According to ML-DFT (r2SCAN), Zr3Mg5 (Cmmm, #65) has a predicted bandgap energy of 0.00 eV.